Properties predicted by machine learning for real and hypothetical materials (not first-principles results)

KAl2InBr4 (P2/m) / ML-r2SCAN+rVV10 / distance to the next conduction band: 0.48 eV
CsNaAgPS4 (I-4) / ML-r²SCAN / distance to the next conduction band: 1.09 eV
C23H45S3Se3 (P1) / ML-r2SCAN+rVV10 / distance to the next conduction band: 1.26 eV
Nb2Co2NdSb (C2) / ML-r²SCAN / distance to the next conduction band: 0.11 eV
Bi6Sb4As2S3O15 (P-1) / ML-r²SCAN / distance to the next conduction band: 0.24 eV
Ba5Pt6Se4O15 (I41/amd) / ML-r²SCAN / distance to the next conduction band: 0.02 eV
La3ZnAlTe7 (P63) / ML-r2SCAN+rVV10 / distance to the next conduction band: 0.17 eV
KAlTlGaS4 (P-1) / ML-r²SCAN / distance to the next conduction band: 0.33 eV
Ge6MgW4O18 (P1) / ML-r2SCAN+U / distance to the next conduction band: 0.29 eV
Rb2LiYBr6 (P-3m1) / ML-r2SCAN+rVV10 / distance to the next conduction band: 0.05 eV
CsLi3Si4O10 (C2/m) / ML-r²SCAN / distance to the next conduction band: 1.28 eV
Ag2PbCeSe4 (P2/m) / ML-r²SCAN / distance to the next conduction band: 0.00 eV
RbCdSiAs8P27 (P-1) / ML-r2SCAN+rVV10 / distance to the next conduction band: 0.12 eV
Ba9Ca3Al6Sn2As16 (C2/c) / ML-r2SCAN+rVV10 / distance to the next conduction band: 0.01 eV
SrScAgSe2S (Cmcm) / ML-r²SCAN / distance to the next conduction band: 0.08 eV
Mg2TiS4 (P21/c) / ML-r2SCAN+rVV10 / distance to the next conduction band: 0.01 eV
TmIn2AgAs2Se2S6 (P-31c) / ML-r2SCAN+rVV10 / distance to the next conduction band: 0.07 eV
Tl2Hf(BO3)2 (R-3m) / ML-r2SCAN+rVV10 / distance to the next conduction band: 0.57 eV
KZnB3O6 (P-1) / ML-r²SCAN / distance to the next conduction band: 1.18 eV
Sr3Zn5Se3O5 (Pnma) / ML-r²SCAN / distance to the next conduction band: 0.61 eV
ZnLa2SnO6 (R3) / ML-r²SCAN / distance to the next conduction band: 1.30 eV
C5H5F5O2Mn (C2/m) / ML-r2SCAN+rVV10 / distance to the next conduction band: 0.15 eV
KMnH6 (P-1) / ML-r2SCAN+rVV10 / distance to the next conduction band: 0.75 eV
K2H24C11N8 (P-1) / ML-r2SCAN+rVV10 / distance to the next conduction band: 0.13 eV
RaCrO4 (P-421m) / ML-r²SCAN / distance to the next conduction band: 0.00 eV
K2TcOI5 (Pnma) / ML-r2SCAN+rVV10 / distance to the next conduction band: 0.00 eV
RbKPdSe2 (Imm2) / ML-r2SCAN+rVV10 / distance to the next conduction band: 2.65 eV
La3Nd3SmYSe8O4 (P-1) / ML-r2SCAN+rVV10 / distance to the next conduction band: 0.18 eV
LiYBe2H8 (P-1) / ML-r²SCAN / distance to the next conduction band: 0.39 eV
UBeNb5O16 (Pm) / ML-r2SCAN+rVV10 / distance to the next conduction band: 0.10 eV
La2Si3SnTeSe2 (C2) / ML-r²SCAN / distance to the next conduction band: 0.31 eV
Zn3SeS2 (I-4m2) / ML-r²SCAN / distance to the next conduction band: 1.13 eV